Estimates, from a fitted model

Mn3Si2 has an ML-estimated rigidity modulus of 80 GPa at room temperature.